Machine-learning estimates, not calculations

ML-estimated r2SCAN predicts that As(i), q = +5 in bixbyite Sc2O3 has a migration barrier of 2.19 eV.
ML-estimated r2SCAN predicts that N_O with a neighbouring V_O in the 0 charge state in α-quartz SiO2 has a migration barrier of 4.39 eV.
ML-predicted r2SCAN predicts that Mn atom at an interstitial site [+1] in InGaAs2 (ordered zinc-blende) has a rate-limiting migration barrier of 0.43 eV.
estimated HSE06 predicts that mobile interstitial Mo, q = +4 in SiC [P63mc] (4H) has a long-range migration barrier of 2.91 eV.
ML-r2SCAN gives migration of interstitial sulfur in LaAlO3 [R-3c] (rhombohedral, charge -2) a kinetic barrier to long-range diffusion of 1.29 eV.
ML-estimated HSE06 predicts that mobile interstitial Ni with charge +1 in HfSiO4 (zircon-type) has a migration energy of 0.43 eV.
estimated r2SCAN predicts that Pd_int(+2) in Si2N2O (orthorhombic) has an energy barrier for diffusion (excluding formation) of 0.56 eV.
ML-predicted r2SCAN gives As hopping via vacancies in ZnSe [F-43m] (zinc-blende, on Se's site, paired with a vacancy of Se, charge +1) a migration barrier of 1.73 eV.